Estimated by a model fitted to DFT

Task: estimate the estimated r²SCAN+rVV10 result for Fm-3m Rh(110) on P3221 SiO2(10-10) (remark: this method failed a lab check: work of separation).
Answer: separation work 2.5 J/m²

Q: What does estimated r²SCAN+rVV10 give for a film of Cu$_3$Au(111) on Si-terminated V$_3$Si(111) (A15 structure) (remark: this method has passed no lab check, and failed one on pairs that react)?
A: The ideal work of separation (W$_{sep}$) is 3.25 J/m².

Task: estimate the estimated r²SCAN+rVV10 result for the B2 HoHg(111)/hexagonal Ta$_4$AlC$_3$(0001) interface.
Answer: separation work 3.24 J/m²

Task: estimate the estimated r²SCAN+rVV10 result for the cubic LaMg$_2$(111)/marcasite-type NiSb$_2$(010) interface.
Answer: separation work 2.43 J/m²

Q: What does estimated r²SCAN+rVV10 give for the tetragonal CoSn$_2$(100)/B2 NdHg(111) interface?
A: The separation work is 2.2 J/m².

Q: What does estimated r²SCAN+rVV10 give for the cubic Ge(111)/rhombohedral Cs$_2$O(0001) interface?
A: The separation work is 0.65 J/m².

Q: What does estimated r²SCAN+rVV10 give for the cubic LiZn(110)/monoclinic InTaO$_4$(110) interface (remark: this method failed a lab check: work of separation)?
A: The separation work is 2.12 J/m².

Q: What does estimated r²SCAN+rVV10 give for the cubic BaMoO$_3$(100)/orthorhombic perovskite BaTiO$_3$(100) interface (remark: this method failed a lab check: work of separation)?
A: The separation work is 2.93 J/m².